Task: estimate the ML-r2SCAN+rVV10 result for amorphous Si₀.₈₉Sr₀.₁₁O₀.₅₈N₀.₈₇ (remark: a learned potential made the glass).
Answer: E 152 GPa

Task: estimate the ML model of a learned potential result for amorphous Si89Mo11 oxide.
Answer: density ρ 2.4 g/cm3

Task: estimate the ML-r2SCAN+rVV10 result for AgMg(110) on Mo2N(101) (anti-anatase structure) (remark: this method failed a lab check).
Answer: interfacial cleavage energy 2.3 J/m^2

Q: What does ML-r2SCAN with hybrid band edges give for amorphous La0.6Lu0.4O1.5 on SiGe (remark: a learned potential made the glass; this method failed a lab check)?
A: The conduction band offset (La₀.₆Lu₀.₄O₁.₅ relative to SiGe) is 2.2 eV.

Task: estimate the ML-hybrid DFT (HSE06) result for Sr on Y's site in YN (Fm-3m) (remark: further charges may be stable).
Answer: (0/1-) CTL above the VBM 0.0 eV

Task: estimate the ML-DFT (r2SCAN) result for Mo₇W₅(001) surface (P2/m).
Answer: work function Φ 4.6 eV

Task: estimate the ML-DFT (r2SCAN) result for ClH₃Sr₂ (P3̄m1).
Answer: predicted E_gap 2.5 eV

Task: estimate the ML-r2SCAN+rVV10 with HSE06 band edges result for In(101) on Ga2O3(11−20) (corundum structure).
Answer: n-SBH 0.3 eV

Q: What does ML-DFT (r2SCAN) give for a neutral Al monovacancy (V_Al) in AlBF₂O₃Sr (P6̄2c) (Al-rich)?
A: The defect formation energy is 13.5 eV.

Q: What does ML-RPBE give for the (110) surface of HfTa2C3 (Cmcm)?
A: The OH adsorption energy (RPBE) is -1.2 eV.

Q: What does ML-r2SCAN+rVV10 with HSE06 band edges give for cubic NiAl (110) on a tetragonal SnO₂ (100) substrate, fit 2 (remark: this method failed a lab check)?
A: The n-SBH is -0.4 eV.

Q: What does ML-DFT (r2SCAN) give for BiErPt (P4bm)?
A: The bulk modulus K is 97 GPa.

Q: What does ML-r2SCAN+rVV10 give for amorphous Ga₁₂Ge₂₁Sb₂₀Te₄₇ (at.%) (remark: a learned potential made the glass)?
A: The E is 28 GPa.

Task: estimate the ML-DFT (r2SCAN) result for the (101) surface of Y3Bi2S (Immm).
Answer: surface energy 0.7 J/m^2

Task: estimate the ML-HSE06 + spin-orbit coupling result for Si0.6875Ge0.3125/Si0.125Ge0.875 on InP(001) (remark: this method failed a lab check).
Answer: valence band offset (Si₀.₆₈₇₅Ge₀.₃₁₂₅ relative to Si₀.₁₂₅Ge₀.₈₇₅) -0.3 eV

Task: estimate the ML model of a dielectric-dependent hybrid + spin-orbit coupling result for the KTaO₃–CaHfₓSn₁₋ₓO₃ (x = 0.25) heterointerface on a (001) LaAlO₃ substrate (remark: this method failed a lab check).
Answer: conduction band offset (CaHf₀.₂₅Sn₀.₇₅O₃ relative to KTaO₃) 1.8 eV